Predictions of a model fitted to DFT for possibly hypothetical materials:

glassy In-Si-O-N (cation ratio In:Si = 64:36, N/(N+O) = 0.44) by ML-r2SCAN+rVV10 (remark: a learned potential made the glass) -> ΔEf -1.5 eV per atom
Er6MnSb2 (P-62m), (10-10) surface by ML-r2SCAN+rVV10 -> E_vac − EF 3.3 eV
BaPr2Se4 (I-42d) by ML-r2SCAN+rVV10 -> εs 19
amorphous Se9Si91 by ML-HSE06 hybrid DFT (remark: a learned potential made the glass) -> predicted bandgap without tail states 2.0 eV
Ba3Hf3AlSi3N11 (P21/m), at 300 K by ML-r2SCAN meta-GGA -> lattice contribution to thermal conductivity in the isotopically pure limit 5 W m-1 K-1
Zn₁₀Ga₄Sn₂BiAu₅ (P-3m1) by ML-r2SCAN meta-GGA -> predicted band gap 0.0 eV
glassy Ge–Si–As (11 at.% Ge, 81 at.% Si and 8 at.% As) by ML-r2SCAN with HSE06's shift (remark: a learned potential made the glass; this method failed a lab check) -> predicted Tauc optical gap 1.3 eV
crystalline MoAlC₂ electrode on a-ZrO₂ by ML-r2SCAN meta-GGA (remark: a learned potential made the glass; this method failed a lab check) -> effective workfunction Φ_eff 3.8 eV
Sr₂P₂S₆ (P2₁/c), Cl_S by ML-r2SCAN with HSE06 band edges (remark: further charges may be stable) -> (+1/0) level relative to the valence band maximum 2.1 eV
Ta₃Ti₁₀W₃N₁₁ (P2/m) by ML-r2SCAN meta-GGA -> resistivity ρ at 300 K 33 μΩ-cm
LaAl₀.₇₅Sc₀.₂₅O₃/Sr₀.₅Pb₀.₅SnO₃ heterojunction, (001) orientation, at the in-plane lattice constant of BiSc₀.₇₅In₀.₂₅O₃ by an ML model of a dielectric-dependent hybrid + SOC (remark: this method failed a lab check) -> valence-band offset (first layer minus the second layer) -0.4 eV
Ba₂ZnScS₄ (P4/mmm), T = 300 K by ML-r2SCAN meta-GGA -> lattice contribution to thermal conductivity in the isotopically pure limit 2.1 W m-1 K-1
CoSr electrode on a-HfO₂ by ML-r2SCAN meta-GGA (remark: a learned potential made the glass; this method failed a lab check) -> effective workfunction Φ_eff 3.3 eV
Cu(001) on top of Li₂O(111) (antifluorite type) by ML-r2SCAN+rVV10 with HSE06 band edges -> Schottky barrier height for electrons 4.6 eV
Sr2AuO2Cl (R-3m), (0001) surface by ML-r2SCAN meta-GGA -> VBM depth below vacuum 6.3 eV
Ca₃Se₈ (R-3), (10-11) face by an ML model of the study of adsorption in HSE06+D4 (starting from r2SCAN's structures) -> HSE06+D4 adsorption energy of hydrogen 0.1 eV
Pt8GeFe2 (C2/m) by ML-HSE06 hybrid DFT -> predicted band gap 0.0 eV
silicon(IV) sulfide (Ibam), N_S by ML-HSE06 hybrid DFT (remark: further charges may be stable) -> (0/-1) level relative to the valence band maximum 1.4 eV
rhombohedral MoS₂(0001) covered by Pd₂₀Te₇(10-11) by ML-r2SCAN+rVV10 (remark: this method failed a lab check) -> work of separation W_sep 0.9 J m⁻²
glassy boron yttrium oxide (B₀.₇₉Y₀.₂₁O₁.₅) by ML-r2SCAN with HSE06's shift (remark: a learned potential made the glass; this method failed a lab check) -> predicted Tauc optical gap 6.9 eV
InMo electrode on a-Al₂O₃ by ML-r2SCAN meta-GGA (remark: a learned potential made the glass; this method failed a lab check) -> effective workfunction Φ_eff 4.1 eV
Al2VTe4 (P-3m1) by an ML model of a calculation of effective masses (r2SCAN on HSE06+D3's structure, without spin-orbit coupling) -> average effective mass of holes 3 mₑ
LiY₃Te₂Se₂S₂ (I4mm) by ML-r2SCAN meta-GGA (remark: without LO-TO splitting) -> highest Γ-point phonon frequency 319 cm-1
CdSiF6 (P-6m2) by ML-r2SCAN meta-GGA (remark: without LO-TO splitting) -> highest Γ-point phonon frequency 791 cm-1